Crystal	Theory	Remark	E$_{c}$ − E$_{F}$ at the interface [eV]
Sn(101) on monoclinic ZrO$_{2}$(110)	ML-r2SCAN+rVV10 with HSE06 band edges	this method failed a lab check	1.5